Surrogate-model predictions

P-3m1 TiTe2(0001) on Pm-3m Ca3PN(110) by surrogate r²SCAN+rVV10 (remark: this method failed a lab check: work of separation) -> work of separation 0.85 J/m^2
RuAl(110) on Ti2N(111) (anti-rutile structure) by surrogate r²SCAN+rVV10 (remark: this method has passed no lab check, and failed one on pairs that react) -> work of separation 3.66 J/m^2
hafnium monosilicide (210) (Pnma) on Cu3Al(001) (Pmmn) by surrogate r²SCAN+rVV10 -> work of separation 2.59 J/m^2
beryllium telluride (110) (F-43m) on cadmium diphosphide (100) (Pna2_1) by surrogate r²SCAN+rVV10 -> work of separation 0.69 J/m^2
P-421m BaS3(100) on Fm-3m SrF2(111) by surrogate r²SCAN+rVV10 -> work of separation 0.48 J/m^2
Nb4N5(001) (I4/m) on V3B4(001) (Immm) by surrogate r²SCAN+rVV10 -> work of separation 2.96 J/m^2
molybdenum digermanide (101) (Pnma) on cadmium selenide (10-10) (P6_3mc) by surrogate r²SCAN+rVV10 (remark: this method failed a lab check: work of separation) -> work of separation 1.06 J/m^2
tantalum nitride (11-20) (P-62m) on vanadium monoboride (010) (Cmcm) by surrogate r²SCAN+rVV10 -> work of separation 5.35 J/m^2
lead sulfide (111) (Fm-3m) on gallium antimonide (111)B (F-43m) by surrogate r²SCAN+rVV10 -> work of separation 0.88 J/m^2
strontium chloride (110) (Fm-3m) on silicon(110) (Fd-3m) by surrogate r²SCAN+rVV10 -> work of separation 0.43 J/m^2
SrSn2As2(0001) (R-3m) on ThNi2(0001) (P6/mmm) by surrogate r²SCAN+rVV10 -> work of separation 2.27 J/m^2
P63/mmc Mg(0001) on Fd-3m YNi2(100) by surrogate r²SCAN+rVV10 -> work of separation 2.21 J/m^2
hafnium dodecaboride (100) (Fm-3m) on TbMg(100) (Pm-3m) by surrogate r²SCAN+rVV10 -> work of separation 4.35 J/m^2
Cu3Au(111) on top of V-terminated trivanadium silicide (001) by surrogate r²SCAN+rVV10 (remark: this method has passed no lab check, and failed one on pairs that react) -> work of separation 3.73 J/m^2
F-43m NiMnSb(111) on Fm-3m LaMg3(100) by surrogate r²SCAN+rVV10 -> work of separation 2.33 J/m^2
LiTa3O8(110) (C2/c) on lead sulfide (110) (Fm-3m) by surrogate r²SCAN+rVV10 -> work of separation 0.5 J/m^2